Calculated results with some random noise added

{"compound": "4H-SiC", "system": "Cl–C defect pair (Cl_C–Cᵢ)", "method": "approximate DFT-HSE06", "remark": "Cl_C–C_i(0) has rearranged away from the named sites; Cl_C–C_i(-1) has rearranged away from the named sites", "charge-state transition level (0/−) under the CBM [eV]": 0.36}
{"compound": "HfO2", "space_group": "Pca21", "system": "C on O's site next to La on Hf's site", "method": "approximate DFT-HSE06", "charge-state transition level (0/−) referenced to the VBM [eV]": 2.94}
{"compound": "ordered Hf₀.₅Zr₀.₅O₂", "space_group": "Pc", "system": "Si–W defect pair (Si_Hf–W_Hf), ordered alloy phase", "method": "approximate DFT-HSE06", "complex binding energy (Si_Hf⁰ + W_Hf⁰ -> (Si_Hf-W_Hf)⁰, > 0 is attractive) [eV]": 0.15}
{"compound": "alpha-Al₂O₃", "space_group": "R-3c", "system": "N–Zr defect pair (N_O–Zr_Al)", "method": "approximate DFT-HSE06", "complex binding energy (N_O⁰ + Zr_Al⁺ -> (N_O-Zr_Al)⁺, > 0 is attractive) [eV]": 0.19}
{"compound": "alpha-quartz SiO₂", "space_group": "P3₂21", "system": "Ge–O defect pair (Ge_Si–Oᵢ)", "method": "approximate DFT-HSE06", "complex binding energy (Ge_Si⁰ + Oᵢ⁰ -> (Ge_Si-Oᵢ)⁰, > 0 is attractive) [eV]": 0.35}